These notes report only estimates from a machine-learned model of what the named methods would give, not calculations or measurements. Some random noise has been added.

If you need the relaxed work of separation (cost per unit area of detaching the film, with the impurity on the more favourable face) for the W(110)/Sc2O3(110) (bixbyite structure) stack with N at a coverage of 0.56 ML between the layers (remark: not checked against measurements), estimated r2SCAN gives 0.9 J/m².
We report the estimated r2SCAN+rVV10 film-substrate work of separation (including relaxation, with the impurity remaining on the surface where it is more stable) for a layer of Bi(0001) on a substrate of V-ended aluminium diboride-type VB2(0001) with an amount of N equivalent to 2.29 ML sandwiched between them (remark: this method has passed no lab check, and failed one on pairs that react) as 0.50 J/m2.
The value we adopt for the estimated r2SCAN+rVV10 work of adhesion (energy per area to part the interface into relaxed surfaces, leaving the impurity where the energy is lower) of NbN(001) (rock salt structure) coated with Pd(001), with 8.3 C atoms per square nanometre at the boundary (remark: this method has passed no lab check, and failed one on pairs that react) is about 1.43 J/m2.
What does estimated r2SCAN+rVV10 give for the relaxed work of separation (impurity left on the energetically preferred surface) of Cu(111) on Sr-ended SrZrO3(101) (orthorhombic perovskite structure) with 3/4 ML of Mg between them (remark: this method failed a lab check: a work of adhesion's change between two substrates)? 1.2 J/m2.
Note on an overlayer of Pb(111) on Ti-ended Ti2AlC(0001) (211 MAX structure) with 4.1e14 atoms/cm² of S at the buried interface (remark: this method has passed no lab check, and failed one on pairs that react): relaxed separation work (lower of the values for leaving the impurity on the film or on the substrate) with estimated r2SCAN+rVV10 is about 0.9 J/m2.
Entry for Al(111) on β-silicon nitride-type Si3N4(10-10) with Zr impurities at 6.8e14 cm⁻² between them (remark: not checked against measurements): estimated r2SCAN interfacial work of separation = 3.2 J/m².
For the Nb(110)-on-NbO(110) (niobium monoxide structure) interface carrying 10.0 atoms/nm² of Ti (remark: this method has passed no lab check, and failed one on pairs that react), we find the estimated r2SCAN+rVV10 film-substrate work of separation (including relaxation, with the impurity remaining on the surface where it is more stable) to be 4.14 J/m².
Our estimated r2SCAN+rVV10 estimate of the relaxed film-substrate work of separation for the Ag(111)/B-ended CuAl2-type W2B(001) boundary decorated with 11.9 O atoms per square nanometre (remark: this method has passed no lab check, and failed one on pairs that react) is about 0.4 J/m².
Estimated r2SCAN relaxed work of separation for a layer of NiAl(110) on a substrate of HfN(001) (rock salt structure) with 12.0 F atoms per square nanometre sandwiched between them (remark: not checked against measurements): 0.5 J/m².
The estimated r2SCAN+rVV10 number for the relaxed film-substrate work of separation of the Al(111)/Nb-ended NbB2(0001) (aluminium diboride structure) interface after the addition of 1.4e15 atoms/cm² of Cr (remark: this method has passed no lab check, and failed one on pairs that react) is 4.6 J/m².
Q: What is the estimated r2SCAN+rVV10 relaxed work of separation (cost per unit area of detaching the film, with the impurity on the more favourable face) for tetragonal zirconia-type ZrO2(101) coated with Ir(111), with Si at 11.0 atoms per nm² at the boundary (remark: this method failed a lab check: a work of adhesion's change between two substrates)? A: 1.5 J/m².
